Estimated by a model fitted to DFT

Task: estimate the ML-predicted r²SCAN+rVV10 result for the P4/nmm ZrS (001)/I4₁/amd Sn (110) interface.
Answer: work of separation 0.8 J m⁻²

Task: estimate the ML-predicted r²SCAN+rVV10 result for the P4/nmm CuMnAs (100)/Cmcm ZrGe₂ (010) interface.
Answer: work of separation 2.4 J m⁻²

Q: What does ML-predicted r²SCAN+rVV10 give for the P6₃/mmc Dy (10-10)/Pm-3m SrTiO₃ (100) interface (remark: this method failed a lab check: work of separation)?
A: The work of separation is 2.8 J m⁻².

Q: What does ML-predicted r²SCAN+rVV10 give for F-43m GaN(111)A on R-3m NaRhO2(0001)?
A: The work of separation is 1.2 J m⁻².

Q: What does ML-predicted r²SCAN+rVV10 give for P-3m1 Zr5Te6(11-20) on Ama2 Sr2GeSe4(010) (remark: this method failed a lab check: work of separation)?
A: The work of separation is 0.7 J m⁻².

Q: What does ML-predicted r²SCAN+rVV10 give for the P-6m2 TaN (10-10)/P2₁/c MoO₂ (10-1) interface?
A: The work of separation is 1.5 J m⁻².

Q: What does ML-predicted r²SCAN+rVV10 give for Pm-3m YAg(111) on Pm-3m HoHg(100)?
A: The work of separation is 2.5 J m⁻².

Task: estimate the ML-predicted r²SCAN+rVV10 result for the Fm-3m CoSi₂ (111)/F-43m BP (111)B interface (remark: this method failed a lab check: work of separation).
Answer: work of separation 2.3 J m⁻²

Q: What does ML-predicted r²SCAN+rVV10 give for Im-3m Mo(100) on P42/mnm MgF2(110) (remark: this method failed a lab check: work of separation)?
A: The work of separation is 0.9 J m⁻².

Task: estimate the ML-predicted r²SCAN+rVV10 result for the P6₃/mmc Hf₂S (10-12)/P-3m1 Nd₂O₃ (0001) interface (remark: this method failed a lab check: work of separation).
Answer: work of separation 1.9 J m⁻²

Task: estimate the ML-predicted r²SCAN+rVV10 result for the I-42d CuBSe₂ (110)/Fd-3m Y₂Ti₂O₇ (110) interface.
Answer: work of separation 0.4 J m⁻²

Q: What does ML-predicted r²SCAN+rVV10 give for the Fd-3m LiZn (100)/Fd-3m ZrMo₂ (110) interface?
A: The work of separation is 2.7 J m⁻².

Task: estimate the ML-predicted r²SCAN+rVV10 result for the Pmmn Cu₃Al (100)/Fm-3m Na₂O (111) interface (remark: this method failed a lab check: work of separation).
Answer: work of separation 0.5 J m⁻²

Q: What does ML-predicted r²SCAN+rVV10 give for P6/mmm MgB2(10-11) on Pm-3m TmAu(111)?
A: The work of separation is 2.4 J m⁻².

Task: estimate the ML-predicted r²SCAN+rVV10 result for the Cmcm Hf₃AlN (010)/Fm-3m PtSn₂ (110) interface.
Answer: work of separation 3.5 J m⁻²

Task: estimate the ML-predicted r²SCAN+rVV10 result for Fm-3m Co2FeAl(100) on I4/mcm Cr5B3(001).
Answer: work of separation 5.9 J m⁻²

Task: estimate the ML-predicted r²SCAN+rVV10 result for the Pm-3m Fe₄N (100)/R-3c AlF₃ (11-20) interface (remark: this method failed a lab check: work of separation).
Answer: work of separation 0.9 J m⁻²

Task: estimate the ML-predicted r²SCAN+rVV10 result for the Cmcm YGe (111)/P4/mmm NbIr (101) interface.
Answer: work of separation 2.9 J m⁻²

Q: What does ML-predicted r²SCAN+rVV10 give for the Fd-3m ZrW₂ (110)/R-3m Ca₂PI (0001) interface (remark: this method failed a lab check: work of separation)?
A: The work of separation is 0.7 J m⁻².

Q: What does ML-predicted r²SCAN+rVV10 give for P-62m Pt2Ge(10-10) on P21/m TiS3(001) (remark: this method failed a lab check: work of separation)?
A: The work of separation is 0.8 J m⁻².

Q: What does ML-predicted r²SCAN+rVV10 give for the Im-3m Mo (111)/Pm-3m TlCl (100) interface (remark: this method failed a lab check: work of separation)?
A: The work of separation is 1.2 J m⁻².

Task: estimate the ML-predicted r²SCAN+rVV10 result for Pm-3m CoGa(110) on Im-3m Ta(110).
Answer: work of separation 4.7 J m⁻²

Q: What does ML-predicted r²SCAN+rVV10 give for the P2₁3 CoSi (100)/P3₁21 Te (10-10) interface (remark: this method failed a lab check: work of separation)?
A: The work of separation is 1.3 J m⁻².

Task: estimate the ML-predicted r²SCAN+rVV10 result for the I4/mcm CuAl₂ (110)/Pnma Ru₂Si (100) interface.
Answer: work of separation 4.8 J m⁻²

Q: What does ML-predicted r²SCAN+rVV10 give for the Im-3m Nb (110)/F-43m InSb (110) interface (remark: this method failed a lab check: work of separation)?
A: The work of separation is 2.2 J m⁻².

Task: estimate the ML-predicted r²SCAN+rVV10 result for the Cmcm ZrSi₂ (010)/Pbca ZnAs (100) interface (remark: this method failed a lab check: work of separation).
Answer: work of separation 2 J m⁻²

Task: estimate the ML-predicted r²SCAN+rVV10 result for the P6/mmm ScB₂ (10-11)/Pm-3n V₃Sb (100) interface.
Answer: work of separation 3.4 J m⁻²

Task: estimate the ML-predicted r²SCAN+rVV10 result for the AgMg (110)–TiSi₂ (010) (C54 type) interface (remark: this method has passed no lab check, and failed one on pairs that react).
Answer: work of separation 2 J m⁻²

Task: estimate the ML-predicted r²SCAN+rVV10 result for the Pm-3m YAg (110)/P-4m2 InGaSb₂ (112) [zincblende (110)] interface (remark: this method failed a lab check: work of separation).
Answer: work of separation 1.8 J m⁻²

Q: What does ML-predicted r²SCAN+rVV10 give for the P6₃/mmc Cd (0001)/P6₃/mmc Ru (10-11) interface?
A: The work of separation is 2.9 J m⁻².

Q: What does ML-predicted r²SCAN+rVV10 give for the Fm-3m RbCl (110)/I4mm BaSrTi₂O₆ (100) [perovskite (110)] interface?
A: The work of separation is 0.5 J m⁻².

Task: estimate the ML-predicted r²SCAN+rVV10 result for the Fm-3m Au (110)/I4₁md TaAs (001) interface.
Answer: work of separation 3.4 J m⁻²